* AsHfPt₆Rh₁₁Ti₄ (Pmmm): ML-r2SCAN meta-GGA best-axis ρλ 13.0 ×10⁻¹⁶ Ω m²
* AgAlZn6 (P-6m2): ML-r2SCAN meta-GGA best-axis ρλ 9.1 ×10⁻¹⁶ Ω m²
* BaCd₂PdSi (I4mm): ML-r2SCAN meta-GGA best-axis ρλ 15.6 ×10⁻¹⁶ Ω m²
* Au₂BiCa₃ (P3̄m1): ML-r2SCAN+rVV10 best-axis ρλ 33.1 ×10⁻¹⁶ Ω m²
* B₁₀NiY₂ (Pbam): ML-r2SCAN meta-GGA best-axis ρλ 19.6 ×10⁻¹⁶ Ω m²
* AuBaGa₂Ni (P4/nmm): ML-r2SCAN meta-GGA best-axis ρλ 11.6 ×10⁻¹⁶ Ω m²
* Co₉ReTa₂ (R3̄m): ML-r2SCAN meta-GGA best-axis ρλ 14.2 ×10⁻¹⁶ Ω m²
* Ba₃Cd₄Ge₄ (Immm): ML-r2SCAN meta-GGA best-axis ρλ 53.5 ×10⁻¹⁶ Ω m²
* Ba8P5Se (I-4): ML-r2SCAN+rVV10 best-axis ρλ 50.4 ×10⁻¹⁶ Ω m²
* GaNi₁₄Ta (P4/mmm): ML-r2SCAN meta-GGA best-axis ρλ 13.1 ×10⁻¹⁶ Ω m²
* Cu₃S₂ (Fdd2): ML-r2SCAN meta-GGA best-axis ρλ 15.2 ×10⁻¹⁶ Ω m²
* PdSn₂SrY (I4̄m2): ML-r2SCAN meta-GGA best-axis ρλ 23.0 ×10⁻¹⁶ Ω m²